Estimates from a network trained on simulations for materials that may not exist (not simulated directly).

When a neutral V$_\text{F}$ center in ScF$_2$ (P2$_1$/c) (F-rich) is calculated with ML-r2SCAN+U, the energy of formation is 6.68 eV.
When a neutral V$_\text{N}$ center in Li$_3$Be$_4$SiN$_5$ (Ibam) (N-rich) is calculated with ML-r2SCAN meta-GGA, the energy of formation is 5.44 eV.
When a neutral Se vacancy in Ca2OSe (Fd-3m) (Se-rich) is calculated with ML-r2SCAN+rVV10, the energy of formation is 5.24 eV.
When a neutral V$_\text{Sr}$ center in Sr$_{20}$Al$_5$Ir$_7$O$_{44}$ (P$\bar{1}$) (Sr-rich) is calculated with ML-r2SCAN meta-GGA, the energy of formation is 6.20 eV.
When a neutral V$_\text{O}$ center in Sr$_2$Si$_3$Mo$_2$O$_{11}$ (P$\bar{3}$m1) (O-rich) is calculated with ML-r2SCAN meta-GGA, the energy of formation is 5.47 eV.
When a neutral Se vacancy in FeAsSe4 (P21/c) (Se-rich) is calculated with ML-r2SCAN+rVV10, the energy of formation is 0.83 eV.
We ran ML-r2SCAN meta-GGA on a neutral Ba vacancy in BaAu9Bi2 (R-3m) (Ba-rich) and found that its energy of formation is 3.60 eV.
When a neutral V$_\text{Se}$ center in As$_3$Se$_2$ (C2/m) (Se-rich) is calculated with ML-r2SCAN meta-GGA, the energy of formation is 0.95 eV.
We ran ML-r2SCAN meta-GGA on a neutral V$_\text{C}$ center in HfTi$_3$C$_4$ (R$\bar{3}$m) (C-rich) and found that its energy of formation is 0.63 eV.
We ran ML-r2SCAN meta-GGA on a neutral Sr vacancy in BaSrCa2S4 (Pnma) (Sr-rich) and found that its energy of formation is 7.52 eV.
When a neutral V$_\text{Ag}$ center in KAgSe (P4/nmm) (Ag-rich) is calculated with ML-r2SCAN+rVV10, the energy of formation is 0.40 eV.
We ran ML-r2SCAN meta-GGA on a neutral V$_\text{O}$ center in KZnHfWO$_6$ (P$\bar{4}$2m) (O-rich) and found that its energy of formation is 5.60 eV.
We ran ML-r2SCAN meta-GGA on a neutral V$_\text{S}$ center in Na$_2$HfS$_3$ (C2/m) (S-rich) and found that its energy of formation is 4.76 eV.
When a neutral V$_\text{Al}$ center in InAlSb$_2$ (R3m) (Al-rich) is calculated with ML-r2SCAN+rVV10, the energy of formation is 2.71 eV.
We ran ML-r2SCAN meta-GGA on a neutral V$_\text{Ir}$ center in Sr$_4$Ir$_3$O$_{10}$ (P2$_1$/c) (Ir-rich) and found that its energy of formation is 0.51 eV.
We ran ML-r2SCAN+rVV10 on a neutral V$_\text{O}$ center in C$_{20}$H$_{40}$Cl$_2$CoN$_8$O$_6$ (P$\bar{1}$) (O-rich) and found that its energy of formation is 2.86 eV.
We ran ML-r2SCAN meta-GGA on a neutral Na vacancy in Na2CrVSe4 (P2/m) (Na-rich) and found that its energy of formation is 2.29 eV.
When a neutral V$_\text{Sn}$ center in Sn$_3$AlO$_4$ (I$\bar{4}$2m) (Sn-rich) is calculated with ML-r2SCAN meta-GGA, the energy of formation is 0.40 eV.
When a neutral Hf vacancy in Hf2Sn3 (Pbcn) (Hf-rich) is calculated with ML-r2SCAN meta-GGA, the energy of formation is 1.60 eV.
When a neutral V$_\text{Cu}$ center in Cu$_3$Ta$_4$S$_8$ (Cm) (Cu-rich) is calculated with ML-r2SCAN meta-GGA, the energy of formation is 0.08 eV.
We ran ML-r2SCAN+rVV10 on a neutral V$_\text{Re}$ center in Ca$_2$AgRe (P4/mmm) (Re-rich) and found that its energy of formation is 1.07 eV.
When a neutral V$_\text{Cu}$ center in BiCuS$_2$ (P3m1) (Cu-rich) is calculated with ML-r2SCAN meta-GGA, the energy of formation is 0.20 eV.
We ran ML-r2SCAN+rVV10 on a neutral V$_\text{Sb}$ center in K$_2$BaCaSbAs (Pm) (Sb-rich) and found that its energy of formation is 3.83 eV.
When a neutral V$_\text{Fe}$ center in FeNi$_2$Cu (P4/mmm) (Fe-rich) is calculated with ML-r2SCAN meta-GGA, the energy of formation is 1.79 eV.
When a neutral Mn vacancy in Mn3Mg5 (Cmmm) (Mn-rich) is calculated with ML-r2SCAN meta-GGA, the energy of formation is 0.79 eV.
We ran ML-r2SCAN meta-GGA on a neutral V$_\text{O}$ center in Ho$_2$TeO$_2$ (Immm) (O-rich) and found that its energy of formation is 6.73 eV.
When a neutral V$_\text{P}$ center in Zn$_2$Si$_2$As$_3$P (C2) (P-rich) is calculated with ML-r2SCAN meta-GGA, the energy of formation is 3.24 eV.
We ran ML-r2SCAN meta-GGA on a neutral N vacancy in Sr3Ca4Sn3N2 (Cmmm) (N-rich) and found that its energy of formation is 2.42 eV.
We ran ML-r2SCAN+rVV10 on a neutral V$_\text{Ru}$ center in Ru$_3$Al$_2$Si$_3$ (P$\bar{4}$n2) (Ru-rich) and found that its energy of formation is 3.01 eV.
When a neutral V$_\text{Se}$ center in TiMn$_3$Ga$_2$Se$_8$ (P4/mnc) (Se-rich) is calculated with ML-r2SCAN+rVV10, the energy of formation is 2.33 eV.
When a neutral Ba vacancy in BaSr3Ag (Imm2) (Ba-rich) is calculated with ML-r2SCAN meta-GGA, the energy of formation is 1.09 eV.
When a neutral V$_\text{Sr}$ center in SrSiO$_3$ (Pnma) (Sr-rich) is calculated with ML-r2SCAN meta-GGA, the energy of formation is 10.37 eV.